These calculated values have been blurred a little, so none is exact

At the approximate HSE06 level, substitutional Mg on the Hf site next to Nb at a site normally held by Hf in monoclinic HfO2 (space group P21/c) shows a neutral binding energy of 2.52 eV. At the approximate r2SCAN level, Au_Nb with a neighbouring V_Nb in Nb (space group Im-3m) (bcc) shows a hopping barrier for long-range diffusion (in all three dimensions) of 0.82 eV. At the approximate HSE06 level, Li on the Al sublattice next to Y occupying one Al site in wurtzite AlN (remark: the host may rearrange around Li_Al–Y_Al(+1)) shows a +1/-1 level, VBM-referenced of 0.62 eV. According to approximate HSE06, Al at a Hf site next to F on the O site in HfZrO4 (space group Pc) (an ordered alloy) has a defect-pair binding energy for Al_Hf(-1) + F_O(0) → Al_Hf–F_O(-1) of 0.51 eV. According to approximate HSE06, N substituting for O in rock-salt MgO has a E_C − ε(0/-1) of 4.48 eV. According to approximate HSE06, the F_S-H_i complex in 2H-MoS2 (space group P63/mmc) has a binding energy of the pair in charge state 0 of 1 eV. At the approximate HSE06 level, Ge on the Si site paired with S on the C site in 4H-SiC (space group P63mc) shows a fixed-charge binding energy (q = +2) of -0.34 eV. At the approximate HSE06 level, Be on In's site next to a vacancy of P in ZB InP shows a binding energy of the 0 complex of 0.3 eV. At the approximate r2SCAN level, the +2 state of Zr in interstitial configuration in wurtzite BeO (remark: If the spin changes on the way, to 2 unpaired electrons, the barrier in r2SCAN could be as low as 1.98 eV) shows a migration energy (within the (0 0 1) plane) of 2.44 eV. At the approximate r2SCAN level, migration of interstitial Sb in Si3N4 (space group P63/m) (β-phase, charge -1) shows a long-range migration barrier (along [0 0 1]) of 0.07 eV. At the approximate HSE06 level, a complex of a single Hf atom replacing La and a single Ge atom replacing La at nearest-neighbour separation in hexagonal La2O3 (remark: the host may rearrange around Ge_La–Hf_La(0); a level of Hf_La(0) may be missing) shows a binding energy, neutral complex from neutral partners of 2.19 eV. At the approximate r2SCAN level, Si_Ti–V_Ti pair with charge -4 in TiO2 (space group I41/amd) (anatase) shows a migration barrier (along [1 0 0]) of 2.41 eV. According to approximate HSE06, As on Ge's site next to C on Ge's site in diamond-cubic Ge (space group Fd-3m) has a neutral complex dissociation energy of -0.14 eV. According to approximate r2SCAN, Cl interstitial in charge state -1 in zircon, ZrSiO4 (remark: In r2SCAN a form with the displaced host atom further from the guest, or the host further rearranged, lies up to 0.5 eV below the lowest compact form) has an energy barrier for diffusion (excluding formation) (along [0 0 1]) of 0.11 eV. At the approximate r2SCAN level, the -1 state of the N interstitial in SnO (tetragonal) (remark: In r2SCAN a form with the displaced host atom further from the guest, or the host further rearranged, lies up to 0.5 eV below the lowest compact form) shows a kinetic barrier to long-range diffusion (within the (0 0 1) plane) of 1.47 eV. At the approximate HSE06 level, P on Si's site next to a vacancy of Si in diamond cubic Si (space group Fd-3m) shows a neutral-state association energy of 2.14 eV.